Surrogate-model predictions

At the estimated HSE06 level, the Li_i defect adjacent to Ta occupying one Hf site in monoclinic HfO2 shows a pair binding energy (Ta_Hf(-1) + Li_i(0) → Ta_Hf–Li_i(-1)) of 0.42 eV.

According to estimated HSE06, the nearest-neighbour pair of one As atom in place of a host N atom and the Mn interstitial in wurtzite GaN (space group P63mc) has a complex binding energy for total charge 0 of 0.23 eV.

At the surrogate HSE06 level, a nearest-neighbor pair of a Li_i interstitial and antimony substituting for germanium in diamond-cubic Ge (space group Fd-3m) shows an energy released by the reaction Sb_Ge(+1) + Li_i(+1) → Sb_Ge–Li_i(+2) of -0.3 eV.

At the estimated HSE06 level, a complex of Hf in place of one Be atom and a Ni interstitial in wurtzite BeO shows a binding energy (attraction positive) for Hf_Be(+2) + Ni_i(+1) → Hf_Be–Ni_i(+3) of -1.51 eV.

According to ML-predicted HSE06, an extra N atom between lattice sites as a nearest neighbour of the Cr_i defect in 4H-SiC (space group P63mc) has a binding energy (positive if they attract) (Cr_i(+1) + N_i(0) → Cr_i–N_i(+1)) of 2.16 eV.

According to ML-estimated HSE06, La on Sn's site next to a vacancy of Sn in litharge-type SnO has a binding energy with pair and constituents neutral of 1.73 eV.

According to surrogate HSE06, arsenic replacing a molybdenum atom next to tantalum substituting for molybdenum in 2H-MoS2 (space group P63/mmc) has a binding energy, neutral complex from neutral partners of 0.43 eV.

At the ML-predicted HSE06 level, the O interstitial next to the vanadium interstitial in diamond cubic elemental silicon (space group No. 227) shows a binding energy (positive if they attract) (O_i(0) + vanadium_i(0) → O_i–vanadium_i(0)) of 0.66 eV.

According to ML-estimated HSE06, a complex of C substituting for Si and a Zn atom occupying a Si site in quartz (SiO2) (space group P3221) has a binding energy for E_F pinned at the conduction band's bottom of 0.34 eV.

At the surrogate HSE06 level, one Ba atom in place of a host Y atom as a nearest neighbour of a single B atom replacing Y in bixbyite Y2O3 shows a binding energy of the -1 complex of 0.63 eV.

At the ML-estimated HSE06 level, the Fe_Ga-Ta_Ga complex in In0.5Ga0.5As, with In and Ga in alternate (001) planes (the real alloy is mostly random) shows a pair binding energy for a Fermi level at the valence band's top of 0.27 eV.

At the ML-HSE06 level, a complex of Hf at an In site and P substituting for In in bixbyite In2O3 shows a binding energy (positive if they attract) (Fermi level at mid-gap) of -0.25 eV.

At the ML-HSE06 level, the nearest-neighbour pair of the N_i defect and P on the Zn sublattice in wurtzite ZnO shows a pair binding energy for a Fermi level at the valence band's top of -0.72 eV.

At the ML-estimated HSE06 level, a nearest-neighbor pair of Na at an Al site and a C_N substitution in wurtzite AlN (space group P63mc) shows an equilibrium binding energy at the conduction band's bottom of -1.64 eV.

At the ML-predicted HSE06 level, a nearest-neighbor pair of a C_Si substitution and Au substituting for Ge in zinc-blende SiGe (an ordered alloy) shows a neutral complex dissociation energy of 0.34 eV.

At the ML-HSE06 level, a complex of Ta at an Al site and a V_Al vacancy in zinc-blende AlAs shows a binding energy of the complex formed via Ta_Al(+1) + v_Al(-2) → Ta_Al–v_Al(-1) of 1.71 eV.